{"formula": "La₄Cu", "sg": "#62", "xc": "ML-r2SCAN, quasi-harmonic to first order", "mean linear thermal expansion coefficient at 300 K from r2SCAN [×10⁻⁶ K⁻¹]": 11.8}
{"formula": "ScGe2", "sg": "Cmcm", "xc": "ML-r2SCAN", "average linear thermal expansion coefficient at 300 K [×10⁻⁶ K⁻¹]": 13.8}
{"formula": "layered perovskite calcium pyroniobate", "sg": "#4", "xc": "ML-r2SCAN, quasi-harmonic to first order", "mean linear thermal expansion coefficient at 300 K from r2SCAN [×10⁻⁶ K⁻¹]": 10.3}
{"formula": "BaInO₃", "sg": "#221", "xc": "ML-r2SCAN, quasi-harmonic to first order", "mean linear thermal expansion coefficient at 300 K from r2SCAN [×10⁻⁶ K⁻¹]": 14.2}
{"formula": "Y₃Mg₄Cd₃Te₂S₈", "sg": "#118", "xc": "ML-r2SCAN, quasi-harmonic to first order", "mean linear thermal expansion coefficient at 300 K from r2SCAN [×10⁻⁶ K⁻¹]": 10.5}
{"formula": "Sm₃Np₂Pa₃B₂O₂₀", "sg": "#122", "xc": "ML-r2SCAN, quasi-harmonic to first order", "mean linear thermal expansion coefficient at 300 K from r2SCAN [×10⁻⁶ K⁻¹]": 7.2}
{"formula": "CaScBiSe₄", "sg": "#10", "xc": "ML-r2SCAN, quasi-harmonic to first order", "mean linear thermal expansion coefficient at 300 K from r2SCAN [×10⁻⁶ K⁻¹]": 13.0}
{"formula": "MgSnP2", "sg": "I-42d", "xc": "ML-r2SCAN", "average linear thermal expansion coefficient at 300 K [×10⁻⁶ K⁻¹]": 4.5}
{"formula": "MgCrRh₆", "sg": "#123", "xc": "ML-r2SCAN, quasi-harmonic to first order", "mean linear thermal expansion coefficient at 300 K from r2SCAN [×10⁻⁶ K⁻¹]": 9.8}
{"formula": "Na2Sc2O(OH)6", "sg": "Aea2", "xc": "ML-r2SCAN, quasi-harmonic to first order", "mean linear thermal expansion coefficient at 300 K from r2SCAN [×10⁻⁶ K⁻¹]": 21.7}
{"formula": "Tl₃BiSc₂S₆", "sg": "#12", "xc": "ML-r2SCAN+rVV10, quasi-harmonic to first order", "mean linear thermal expansion coefficient at 300 K from r2SCAN [×10⁻⁶ K⁻¹]": 15.3}
{"formula": "Hf₄Be₂Si₅SnC₇", "sg": "#129", "xc": "ML-r2SCAN", "average linear thermal expansion coefficient at 300 K [×10⁻⁶ K⁻¹]": 7.0}
{"formula": "AuPdGa₂", "sg": "#63", "xc": "ML-r2SCAN", "average linear thermal expansion coefficient at 300 K [×10⁻⁶ K⁻¹]": 16.1}
{"formula": "Hf₂InO", "sg": "#40", "xc": "ML-r2SCAN+rVV10, quasi-harmonic to first order", "mean linear thermal expansion coefficient at 300 K from r2SCAN [×10⁻⁶ K⁻¹]": 8.4}
{"formula": "Y₄V₂Te₃IrSe₃", "sg": "#65", "xc": "ML-r2SCAN, quasi-harmonic to first order", "mean linear thermal expansion coefficient at 300 K from r2SCAN [×10⁻⁶ K⁻¹]": 11.6}
{"formula": "Sc₃Zn₃N", "sg": "#227", "xc": "ML-r2SCAN, quasi-harmonic to first order", "mean linear thermal expansion coefficient at 300 K from r2SCAN [×10⁻⁶ K⁻¹]": 11.9}
{"formula": "In₂AlAs₃", "sg": "#20", "xc": "ML-r2SCAN+rVV10", "average linear thermal expansion coefficient at 300 K [×10⁻⁶ K⁻¹]": 4.9}
{"formula": "Li₃Y₃Mg₃Sc₄W₅N₂₀", "sg": "#82", "xc": "ML-r2SCAN, quasi-harmonic to first order", "mean linear thermal expansion coefficient at 300 K from r2SCAN [×10⁻⁶ K⁻¹]": 7.8}
{"formula": "Mg₂WO₅", "sg": "#63", "xc": "ML-r2SCAN", "average linear thermal expansion coefficient at 300 K [×10⁻⁶ K⁻¹]": 10.5}
{"formula": "Mg2Ta2CrN5", "sg": "Pmm2", "xc": "ML-r2SCAN", "average linear thermal expansion coefficient at 300 K [×10⁻⁶ K⁻¹]": 6.5}
{"formula": "Nd₃ScO₆", "sg": "#206", "xc": "ML-r2SCAN", "average linear thermal expansion coefficient at 300 K [×10⁻⁶ K⁻¹]": 8.0}
{"formula": "ZrPtSi", "sg": "#62", "xc": "ML-r2SCAN, quasi-harmonic to first order", "mean linear thermal expansion coefficient at 300 K from r2SCAN [×10⁻⁶ K⁻¹]": 8.0}
{"formula": "Ca₂LaYSc₂Se₈", "sg": "#2", "xc": "ML-r2SCAN, quasi-harmonic to first order", "mean linear thermal expansion coefficient at 300 K from r2SCAN [×10⁻⁶ K⁻¹]": 11.9}
{"formula": "AgCuIn₂S₄", "sg": "#7", "xc": "ML-r2SCAN+rVV10, quasi-harmonic to first order", "mean linear thermal expansion coefficient at 300 K from r2SCAN [×10⁻⁶ K⁻¹]": 6.9}
{"formula": "Y₁₂InN₁₀", "sg": "#156", "xc": "ML-r2SCAN, quasi-harmonic to first order", "mean linear thermal expansion coefficient at 300 K from r2SCAN [×10⁻⁶ K⁻¹]": 7.8}
{"formula": "Tc₈GeSi", "sg": "#38", "xc": "ML-r2SCAN, quasi-harmonic to first order", "mean linear thermal expansion coefficient at 300 K from r2SCAN [×10⁻⁶ K⁻¹]": 7.4}
{"formula": "La₄Si₉Ni₁₂Ge₉", "sg": "#162", "xc": "ML-r2SCAN", "average linear thermal expansion coefficient at 300 K [×10⁻⁶ K⁻¹]": 11.4}
{"formula": "Ba₂Mg₂Cu₃W₂O₁₃", "sg": "#9", "xc": "ML-r2SCAN", "average linear thermal expansion coefficient at 300 K [×10⁻⁶ K⁻¹]": 10.1}
{"formula": "Ir₂Zn₃Si", "sg": "#152", "xc": "ML-r2SCAN", "average linear thermal expansion coefficient at 300 K [×10⁻⁶ K⁻¹]": 9.5}
{"formula": "Sr7Li3Ga2Ge11", "sg": "P2/m", "xc": "ML-r2SCAN", "average linear thermal expansion coefficient at 300 K [×10⁻⁶ K⁻¹]": 15.7}
{"formula": "Y10Ta3Ni3Ir9", "sg": "P-3m1", "xc": "ML-r2SCAN, quasi-harmonic to first order", "mean linear thermal expansion coefficient at 300 K from r2SCAN [×10⁻⁶ K⁻¹]": 8.2}
{"formula": "H₇C₅Se₅NF", "sg": "#14", "xc": "ML-r2SCAN", "average linear thermal expansion coefficient at 300 K [×10⁻⁶ K⁻¹]": 24.6}